Crystal, Space group, System, Functional, Result
Cr4SnGaN2, P-6m2, -, ML-r2SCAN meta-GGA, interband imaginary permittivity ε″ at 5 eV 11.0
Sr2AlSi, Amm2, -, ML-r2SCAN meta-GGA, lowest Drude plasma frequency 1.07 eV
Ti3SnO8, "P3221, No. 154", -, ML-r2SCAN meta-GGA, conduction-band density-of-states effective mass 2.26 m0
trigonal La2O2S(0001) on a cubic PtP2(100) substrate, -, -, ML-r2SCAN+rVV10 with HSE06 band edges, conduction band lineup (film measured from the substrate) 0.71 eV
CuC10P2H8Cl4, "I4cm, No. 108", -, ML-r2SCAN+rVV10, single-crystal elastic constant C33 24 GPa
TiAu2InHf, "P4/nmm, No. 129", -, ML-r2SCAN meta-GGA, cohesive energy per atom with spin-orbit coupling (SOC) 4.44 eV per atom
InI2Br, "C2/m, No. 12", -, ML-r2SCAN meta-GGA, non-SOC r2SCAN band gap 2.21 eV
Nb3RuP7, "Cmcm, No. 63", -, ML-r2SCAN meta-GGA, interband imaginary permittivity ε″ at 1.25 eV 16.3
C13H16N2O3, P-1, -, ML-r2SCAN+rVV10 shifted to the HSE06 gap, estimated E_onset − Eg 0.058 eV
Na2SnAs2S6, "P-3m1, No. 164", -, ML-r2SCAN+rVV10, mn* parallel to the (001) plane 0.280 m0
Fr2TiAs2S6, "P-3m1, No. 164", -, ML-r2SCAN+rVV10, valence band DOS mass 2.02 m0
Sn9P4N2O9, "Cm, No. 8", -, ML-r2SCAN meta-GGA, abs(dh) 9.14 pC/N
Fr2ZnSe2, "Ibam, No. 72", -, ML-r2SCAN+rVV10 and r2SCAN, IR intensity of the most intense mode 224 km/mol
YPt4As12, Im-3, -, ML-r2SCAN meta-GGA, lightness (L*) 75.3
CsNi2GeO3(AsO4), "R-3, No. 148", -, ML-r2SCAN+U+rVV10, maximum local magnetic moment 1.66 μB
Tl2WO4, "P-3m1, No. 164", at 300 kelvin, ML-r2SCAN+rVV10, phonon thermal diffusivity 0.387 mm²/s